These calculated values have been blurred a little, so none is exact

ferroelectric orthorhombic HfO2, Al on Hf's site next to Ta on Hf's site | approximate HSE06 | ε(-1/-2) − E_V: 5.62 eV
SiC, H on interstitial sites, q = +1, 4H | approximate HSE06 | rate-limiting migration barrier (within the (0 0 1) plane): 0.69 eV